Calculated results with some random noise added

When the O$_{i}$–Zr$_{In}$ complex in bixbyite indium oxide in No. 206 is calculated with approximate HSE06, the (+2/+1) double donor level below the conduction band is 1.82 eV.